Estimates from a network trained on simulations for known or invented materials (not first-principles results)

Formula & Symmetry & Method & Result \\
\hline
In$_{2}$ReMoN$_{4}$ (indium rhenium molybdenum nitride) & Amm2 & ML-r2SCAN meta-GGA & reflectance at 550 nm 41.3 % \\
Pd(001)/YSi(010) & - & ML-r2SCAN+rVV10 & interfacial separation 1.89 Å \\
LiCu$_{3}$ZnSi$_{2}$S$_{7}$ & Cc & ML-r2SCAN meta-GGA & DOS effective mass m$_{d}$* of the conduction band 0.35 m_e \\
intermetallic La$_{2}$Au$_{6}$Zn & P$\bar{3}$m1 & ML-r2SCAN meta-GGA & imaginary part of the interband dielectric function at 2 eV 15.3 \\